Estimates for ideal, clean interfaces

monoclinic Ni5Ge3(110)/hcp Tl(10-11) | surrogate r²SCAN+rVV10 | work of separation (WoS) 1.69 J/m²
hexagonal NbSi2(10-10)/rutile IrO2(110) | surrogate r²SCAN+rVV10 | work of separation (WoS) 3.79 J/m²
tetragonal ZrS(001)/cubic BaF2(111) | surrogate r²SCAN+rVV10 (remark: this method failed a lab check: work of separation) | work of separation (WoS) 0.78 J/m²
Rh(111) on MoSi-ended Mo3Si(001) (A15 structure) | surrogate r²SCAN+rVV10 (remark: this method has passed no lab check, and failed one on pairs that react) | interfacial cleavage energy 4.86 J/m²
orthorhombic MgTi2O5(001)/cubic CsBr(110) | surrogate r²SCAN+rVV10 | work of separation (WoS) 0.4 J/m²
cubic ScPt3(100)/cubic CdF2(110) | surrogate r²SCAN+rVV10 (remark: this method failed a lab check: work of separation) | work of separation (WoS) 2.01 J/m²
R-3c IrF3(0001) on R-3 ZnTiO3(0001) | surrogate r²SCAN+rVV10 | work of separation (WoS) 2.16 J/m²
L12 NbRh3(100)/tetragonal Zr2Ni(101) | surrogate r²SCAN+rVV10 | work of separation (WoS) 4.81 J/m²
cubic MgAu(110)/tetragonal TiAl(001) | surrogate r²SCAN+rVV10 | work of separation (WoS) 3.02 J/m²
orthorhombic Ca2Ge(011)/γ-Sr2GeSe4(100) | surrogate r²SCAN+rVV10 | work of separation (WoS) 1.38 J/m²
P63/mmc Be(10-11) on P63/mmc Ti(10-11) | surrogate r²SCAN+rVV10 | work of separation (WoS) 3.96 J/m²
hexagonal WC(10-11)/orthorhombic Cu3Sn(021) | surrogate r²SCAN+rVV10 | work of separation (WoS) 2.98 J/m²
FeB-type ZrGe(001)/cubic AlAs(111)A | surrogate r²SCAN+rVV10 (remark: this method failed a lab check: work of separation) | work of separation (WoS) 1.49 J/m²
NaF(001)/Os(0001) interface | surrogate r²SCAN+rVV10 (remark: this method failed a lab check: a work of adhesion's change between two substrates) | interfacial cleavage energy 0.48 J/m²
trigonal Ti2O(10-10)/trigonal MgCl2(0001) | surrogate r²SCAN+rVV10 (remark: this method failed a lab check: work of separation) | work of separation (WoS) 0.39 J/m²
orthorhombic Zr3AlN(001)/orthorhombic FeAl3Si2(100) | surrogate r²SCAN+rVV10 | work of separation (WoS) 2.77 J/m²